Approximate values from a learned model for real and hypothetical materials (not calculations):

SrLaZnGeBr3 [R-3m, #166] by ML-r²SCAN+rVV10 -> m_h* 1.40 m₀
K4Ca2Sc2AtO10 [P-1, #2] by ML-DFT-r2SCAN -> m_h* 5.3 m₀
calcium selenate [Imma, #74] by ML-DFT-r2SCAN -> m_h* 3.7 m₀
LuYS3 [Cmcm, #63] by ML-DFT-r2SCAN -> m_h* 0.67 m₀
Cl6OF11 [Cm, #8] by ML-r²SCAN+U -> m_h* 9.0 m₀
C12H24N10O8Zn [P-1, #2] by ML-DFT-r2SCAN -> m_h* 11.6 m₀
Ba2HfTcO6 [Cm, #8] by ML-DFT-r2SCAN -> m_h* 3.03 m₀
LiI [P4/nmm] by ML-r²SCAN+rVV10 -> m_h* 1.30 m₀
Ba3AlS4Cl [Pnma, #62] by ML-r²SCAN+rVV10 -> m_h* 1.85 m₀
CaYbHfRhO6 [C2/m] by ML-DFT-r2SCAN -> m_h* 4.9 m₀
Ca3Te2S [P-3m1] by ML-r²SCAN+rVV10 -> m_h* 0.62 m₀
CuGaAl4S8 [Cm] by ML-DFT-r2SCAN -> m_h* 1.66 m₀